Properties predicted by machine learning for real and hypothetical materials (not first-principles results).

ML-r²SCAN with HSE06 band edges run on Pd5B2 contact to β-Ga2O3(001) (remark: this method failed a lab check) finished: Ec − EF at the interface = 0.63 eV
ML-r²SCAN with HSE06 band edges run on Mo3Si on diamond(111) (remark: this method failed a lab check) finished: Ec − EF at the interface = 4.23 eV
ML-r²SCAN with HSE06 band edges run on VPd2 contact to 3C-SiC(110) (remark: this method failed a lab check) finished: Ec − EF at the interface = 0.59 eV
ML-r²SCAN with HSE06 band edges run on ZrNi2Si2 contact to InP(100) (remark: this method failed a lab check) finished: Ec − EF at the interface = 0.40 eV
ML-r²SCAN with HSE06 band edges run on PdZn on O-terminated diamond(001) (remark: this method failed a lab check) finished: Ec − EF at the interface = 3.23 eV
ML-r²SCAN with HSE06 band edges run on PtSb contact to 3C-SiC(100) (remark: this method failed a lab check) finished: Ec − EF at the interface = 0.72 eV
ML-r²SCAN with HSE06 band edges run on HfAl3 contact to 3C-SiC(110) (remark: this method failed a lab check) finished: Ec − EF at the interface = 0.65 eV
ML-r²SCAN with HSE06 band edges run on PdSn3 on AlSb(110) (remark: this method failed a lab check) finished: Ec − EF at the interface = 1.02 eV
ML-r²SCAN with HSE06 band edges run on ScNiGa2 on AlP(110) (remark: this method failed a lab check) finished: Ec − EF at the interface = 0.52 eV
ML-r²SCAN with HSE06 band edges run on NiSb contact to GaN(000-1) (remark: this method failed a lab check) finished: Ec − EF at the interface = 1.17 eV
ML-r²SCAN with HSE06 band edges run on Lu5Si3 contact to Si(111), with Mo segregation (remark: this method failed a lab check) finished: Ec − EF at the interface = 0.27 eV
ML-r²SCAN with HSE06 band edges run on YC2 contact to Ga2AsSb(001) (remark: this method failed a lab check) finished: Ec − EF at the interface = -0.07 eV